Compound, Space group, Method, Remark, Result
amorphous Te76Bi24 oxide, -, ML-r2SCAN with HSE06's shift, a learned potential made the glass; this method failed a lab check, estimated Tauc optical gap 3.58 eV
monoclinic strontium gold phosphide Sr2AuP, "P21/m, no. 11", ML-r2SCAN+rVV10, -, modulus of rigidity 28.3 GPa